Machine-learned estimates follow: all values approximate what the named method would give, and none is a calculation or measurement. Some random noise has been added.

The table lists the ML-predicted HSE06 hybrid DFT binding energy for neutral pair from neutral constituents (positive = bound) for Cl on O's site next to S on O's site in β-Ga2O3 (C2/m) as -0.68 eV.
The table lists the ML-predicted HSE06 hybrid DFT pairing energy for neutral defects (energy released on pairing) for the ruthenium–silver complex (Ru<sub>i</sub>–Ag<sub>i</sub>) in zinc-blende ZnS (F-43m) as 0.87 eV.
The ML-predicted HSE06 hybrid DFT result for the neutral-pair binding energy of ML MoTe2 containing a single Pt adatom and one Ru atom adsorbed on the sheet as nearest neighbours is about 1.4 eV.
Using ML-predicted HSE06 hybrid DFT, we find that the complex binding energy (positive means attraction) for neutral pair from neutral constituents for Fe on Si's site next to interstitial Ni in 4H-SiC (P63mc) is about 2.9 eV.
Our ML-predicted HSE06 hybrid DFT estimate of the E<sub>bind</sub> (neutral defects, energy cost of separating the pair) for a Cd dopant on a Ge site paired with a Ru dopant on a Ge site in rutile GeO<sub>2</sub> (P4<sub>2</sub>/mnm, #136) is 1.2 eV.
Using ML-predicted HSE06 hybrid DFT, we find that the pair binding strength (energy by which the neutral pair lies below its separate neutral constituents) for a defect pair in ML MoS2 with a single F adatom next to Bi at a site normally held by S is 1.7 eV.
Note that the ML-predicted HSE06 hybrid DFT binding energy (positive if they attract) (between neutral defects) for the Co–Te complex (Co_i–Te_O) in rutile GeO2 (P42/mnm) is -0.1 eV.
If you need the binding energy (positive if they attract) (between neutral defects) for a Sb–Te defect pair (Sb_O–Te_O) in cuprite Cu2O, ML-predicted HSE06 hybrid DFT gives 0.11 eV.
Property: binding energy (positive if they attract) (between neutral defects); system: P on O's site next to interstitial C in β-Ga2O3 (C2/m); ML-predicted HSE06 hybrid DFT value: about 1.07 eV.
With exchange and correlation described by ML-predicted HSE06 hybrid DFT, the binding energy for neutral defects (positive means attraction) for the V<sub>O</sub>-Pt<sub>i</sub> associate in alpha-Al<sub>2</sub>O<sub>3</sub> (R-3c) is 7.26 eV.
The predicted binding energy of the complex (neutral pair from neutral constituents, energy cost of separating the pair) for Br_O-Ca_In in bixbyite indium(III) oxide, using ML-predicted HSE06 hybrid DFT, is about 2.89 eV.
For the P_Ge–S_O pair in α-quartz GeO2, the ML-predicted HSE06 hybrid DFT binding energy (positive if they attract) (between neutral defects) is -0.4 eV.
We consider F on the O site neighboring F on the O site (F_O–F_O) in monoclinic ZrO2 (P21/c, monoclinic), for which the ML-predicted HSE06 hybrid DFT E_bind (positive if bound) for neutral defects is about 0.41 eV.
The ML-predicted HSE06 hybrid DFT number for the binding energy for neutral defects (> 0 is attractive) of the As_Se–Cl_i center in zincblende ZnSe is 1.60 eV.
When a Sn–Sr defect pair (Sn_Cu–Sr_Cu) in cuprite (Cu₂O) is treated with ML-predicted HSE06 hybrid DFT, the pair binding energy (neutral defects, energy released on pairing) is about 0.8 eV.
The ML-predicted HSE06 hybrid DFT value of the defect binding energy (pair and separate parts all uncharged, positive means bound) for Cd substituting for W immediately neighbouring substitutional Cl on the Se site in ML WSe2 is 2.3 eV.
What does ML-predicted HSE06 hybrid DFT give for the binding energy (positive if bound) for neutral defects of Bi on As's site next to F on As's site in zinc-blende AlAs (F-43m)? about 0.56 eV.
